Estimates, from a fitted model

For each compound: ML-estimated indentation hardness [GPa]; ML-estimated formation enthalpy [eV atom⁻¹]; ML-estimated highest optical phonon frequency [cm⁻¹]; ML-estimated compression modulus [GPa]; ML-estimated melting point T_m [K]
Sm0.97Ho0.03 = 0.56 -0.04 126 37.4 1333
Hf0.8Nb0.2B2 = 21 -1.0 838 259 3437
NiPRh = 3.5 -0.67 429 203 1570
SrSi3 = 5.6 -0.29 414 60 1228
Mn3Si4 = 12 -0.29 485 164 1508
N11NbTi4Zr3 = 17 -1.6 768 244 2186
Tm4Ta6O21 = 5.9 -3.4 871 165 2192
CePt1.2Ni2.8B = 7.7 -0.59 539 165 1596
SbRhTa = 5.2 -0.41 229 165 1709
Hf2ZrAl3RuPt2 = 9 -1.0 344 170 2000
Mo0.9V0.1 = 3.7 -0.06 289 255 2587
Sn2Bi2Se2Ag3 = 1.2 -0.18 159 55 790
V0.3Cr4.7Si3 = 12 -0.32 494 174 1806
Mn2.13Ga0.02Ir5B2 = 6.5 -0.35 495 266 1759
BaLaAgS3 = 2.2 -1.9 269 51 1551
P6/mmm TiNb2 = 3.3 -0.03 254 148 1987